Estimates for ideal, clean interfaces

Calculations on rhombohedral PtCoO₂(01-12) on an orthorhombic W₂C(101) substrate with surrogate r2SCAN+rVV10 yield a work of separation of 3.27 J/m².
With surrogate r2SCAN+rVV10, we obtain for orthorhombic W₂C(010) on a trigonal PbSb₂O₆(11-20) substrate (remark: this method failed a lab check: work of separation) a work of separation of 3.9 J/m².